Properties predicted by machine learning for real and hypothetical materials (not first-principles results):

[ML-r2SCAN+rVV10] (0001)-oriented trigonal Ba6TeSe4S surface (P-3m1, no. 164), from the bulk band edges: E_vac − E_VBM = 5.57 eV
[ML-HSE06] (101)-oriented orthorhombic AgPS surface (Pnma, no. 62), from the bulk band edges: E_vac − E_VBM = 5.31 eV
[ML-HSE06] (01-12)-oriented rhombohedral IrKF6 surface (R-3, no. 148), from the bulk band edges: E_vac − E_VBM = 8.62 eV
[ML-HSE06] (01-12)-oriented rhombohedral ZnGeO3 surface (R-3, no. 148), from the bulk band edges: E_vac − E_VBM = 8.18 eV
[ML-r2SCAN+rVV10] (20-1)-oriented monoclinic K3H2Br3 surface (C2/m, no. 12), from the bulk band edges: E_vac − E_VBM = 6.26 eV
[ML-r2SCAN] (111)-oriented monoclinic RuAsO surface (P2_1/c, no. 14), from the bulk band edges: E_vac − E_VBM = 5.05 eV
[ML-HSE06] (110)-oriented monoclinic GeO2 surface (C2/m, no. 12), from the bulk band edges: E_vac − E_VBM = 9.39 eV
[ML-r2SCAN] (101)-oriented tetragonal Y2Sr3O6 surface (I4/mmm, no. 139), from the bulk band edges: E_vac − E_VBM = 4.23 eV
[ML-r2SCAN] (10-10)-oriented rhombohedral GaCrLi3N3 surface (R-3, no. 148), from the bulk band edges: E_vac − E_VBM = 3.31 eV
[ML-r2SCAN] (011)-oriented orthorhombic VNb3As2O9 surface (Amm2, no. 38), from the bulk band edges: E_vac − E_VBM = 4.97 eV
[ML-HSE06] (211)-oriented tetragonal PbCs2Si surface (I-42d, no. 122), from the bulk band edges: E_vac − E_VBM = 2.28 eV
[ML-r2SCAN+rVV10] (11-24)-oriented trigonal AgYP2Se6 surface (P-31c, no. 163), from the bulk band edges: E_vac − E_VBM = 5.83 eV
[ML-HSE06] (100)-oriented tetragonal NdKCl4 surface (P4/nbm, no. 125), from the bulk band edges (remark: 4f levels left out): E_vac − E_VBM = 7.83 eV
[ML-HSE06] (111)-oriented tetragonal V4Ag2BaO12 surface (P4/nbm, no. 125), from the bulk band edges: E_vac − E_VBM = 7.38 eV
[ML-HSE06] (101)-oriented tetragonal Fe2Sr3O6 surface (I4/mmm, no. 139), from the bulk band edges: E_vac − E_VBM = 5.17 eV
[ML-r2SCAN] (11-1)-oriented monoclinic Sn2Zr3B2Se3S8 surface (P2_1/c, no. 14), from the bulk band edges: E_vac − E_VBM = 5.72 eV
[ML-r2SCAN+rVV10] (110)-oriented orthorhombic Ca2Ba5Te5S2 surface (Cmc2_1, no. 36), from the bulk band edges: E_vac − E_VBM = 4.91 eV
[ML-HSE06] (100)-oriented monoclinic Al7O2F17 surface (C2, no. 5), from the bulk band edges: E_vac − E_VBM = 11.23 eV
[ML-r2SCAN+U] (0001)-oriented rhombohedral PuNiO3 surface (R-3, no. 148), from the bulk band edges: E_vac − E_VBM = 4.89 eV
[ML-HSE06] (100)-oriented tetragonal Zr4Zn3BaO12 surface (I4mm, no. 107), from the bulk band edges: E_vac − E_VBM = 6.49 eV
[ML-r2SCAN+rVV10] (100)-oriented orthorhombic NbTaLi2O4 surface (Amm2, no. 38), from the bulk band edges: E_vac − E_VBM = 2.15 eV
[ML-r2SCAN] (100)-oriented orthorhombic VInO4 surface (C222_1, no. 20), from the bulk band edges: E_vac − E_VBM = 8.49 eV
[ML-r2SCAN] (010)-oriented monoclinic Al2Ga2PbO7 surface (C2/c, no. 15), from the bulk band edges: E_vac − E_VBM = 6.98 eV
[ML-HSE06] (101)-oriented triclinic ScAu3O6 surface (P-1, no. 2), from the bulk band edges: E_vac − E_VBM = 7.51 eV
[ML-r2SCAN] (001)-oriented tetragonal ScCaSe2F surface (P4/nmm, no. 129), from the bulk band edges: E_vac − E_VBM = 5.34 eV
[ML-r2SCAN+U] (001)-oriented orthorhombic ScNdO3 surface (Pnma, no. 62), from the bulk band edges (remark: 4f levels left out): E_vac − E_VBM = 6.05 eV
[ML-r2SCAN] SrCaSiO4 (P21/m), (010) surface, from the bulk band edges: E_vac − E_VBM = 6.84 eV
[ML-r2SCAN+rVV10] (100)-oriented tetragonal BeMgTe2 surface (P-4m2, no. 115), from the bulk band edges: E_vac − E_VBM = 5.63 eV
[ML-HSE06] (100)-oriented monoclinic GaPO4·2H2O surface (P2_1/c, no. 14), from the bulk band edges: E_vac − E_VBM = 9.05 eV
[ML-r2SCAN] (100)-oriented cubic V2SnO7 surface (Pa-3, no. 205), from the bulk band edges: E_vac − E_VBM = 9.48 eV
[ML-HSE06] Hg(CN)2 (I-42d), (110) surface, from the bulk band edges: E_vac − E_VBM = 8.62 eV
[ML-r2SCAN+U] (001)-oriented triclinic La2MoCaO7 surface (P-1, no. 2), from the bulk band edges: E_vac − E_VBM = 5.64 eV